Neural-network predictions for known or invented materials:

KTbTe2 in R-3m; ML-r2SCAN+rVV10 and r2SCAN; ΣI_IR 652 km/mol
Y7AlO12 in #24; ML-r2SCAN and HSE06; ΣI_IR 16766 km/mol
In5Bi3Se12 in #12; ML-DFT-r2SCAN; ΣI_IR 7594 km/mol
Bi3NaBa20SbO27 in #2; ML-DFT-r2SCAN; ΣI_IR 27605 km/mol